Please note that all values here are machine-learned estimates of the indicated method's results, not actual calculations or measurements. Some random noise has been added.

In the case of a single BGaV defect in Ge, the total association energy (energy released when the vacancy and all dopants come together, all species neutral) from ML-HSE06 is about 0.41 eV.
Q: What is the ML-r2SCAN+rVV10 relaxed work of separation for the CuAu(101)/Cu2O(111) interface after the addition of 1.1e15 F atoms per square centimetre (remark: this method failed a lab check: a work of adhesion's change between two substrates)? A: about 1.4 J m⁻².
If you need the pair binding energy (neutral pair from neutral constituents, energy cost of separating the pair) for Si-site Ni complexed with a Ta interstitial defect in zinc-blende SiGe (an ordered alloy), ML-HSE06 gives 2.3 eV.
In the ML-HSE06 description of the molybdenum-cadmium pair (Mo<sub>Zn</sub>–Cd<sub>Zn</sub>) in wurtzite ZnO (No. 186), the E<sub>b</sub> (neutral pair from neutral constituents, positive means attraction) is 0.70 eV.
With the ML-r2SCAN functional, the relaxed separation energy per unit area for the W(110)/La2SiO5(-101) interface after the addition of an amount of O equivalent to 1/2 ML (remark: not checked against measurements) works out to 0.9 J m⁻².
With exchange and correlation described by ML-r2SCAN+rVV10, the work of separation for the Ni(001)/Y2SiO5(-111) interface after the addition of 0.15 ML of H (remark: this method failed a lab check: a work of adhesion's change between two substrates) is about 1.55 J m⁻².
For a V_O-Ti_Ce pair in ceria (ceric oxide), we find the ML-HSE06 binding energy (energy released on pairing) for neutral pair from neutral constituents to be 1.00 eV.
The short answer is that the ML-r2SCAN solute segregation energy (energy with the dopant at its preferred interface site less that with it in the semiconductor) for a substitutional Al atom at an interface site in the TiCu2Al (relaxed from COD 1541231)/Si(111) stack (remark: an idealized interface) is -1.4 eV.
For the binding energy E$_b$ (neutral pair from neutral constituents, positive = bound) for a pair made of the Sc interstitial and the W interstitial in hafnon (hafnium(IV) silicate), the ML-HSE06 value is 0.4 eV.
The predicted sequential binding energy (energy with which the preformed neutral cluster holds one further neutral interstitial) for the complex formed when interstitial Al joins a cluster of two Se substituted next to a vacancy in elemental silicon (Si), using ML-HSE06, is 3.76 eV.
Applied to the IrSn (relaxed from COD 1522618)/Ge(001) interface with the W_i defect (remark: an idealized interface), ML-r2SCAN gives the segregation energy (minimum dopant energy over interface sites minus its energy within the semiconductor) as about -2.90 eV.
For the binding energy (positive if they attract) (between neutral defects) of Na$_{Si}$–Pd$_{Ge}$ in zinc-blende Si$_{0.5}$Ge$_{0.5}$ (alloy in an ordered configuration), ML-HSE06 yields 1.3 eV.
The interfacial segregation energy (energy at the preferred interface site, taking the semiconductor interior as zero) that ML-r2SCAN assigns to one Cr atom in an interstitial position at the boundary between Ge(001) and a film of Pt3Sn (remark: an idealized interface) is about -2.19 eV.
The ML-HSE06 number for the association energy for neutral pair from neutral constituents (energy cost of separating the pair) of a W$_{Ge}$-Sc$_{Si}$ pair in zinc-blende SiGe (modeled as an ordered alloy) is about 1.57 eV.
Method: ML-HSE06; property: E_b (isolated defects minus complex) for neutral pair from neutral constituents; structure: a complex of Zn incorporated on the Ce sublattice and Te incorporated on the O sublattice (ZnCe–TeO) in ceria (cerium(IV) oxide) (#225); value: about 4.2 eV.
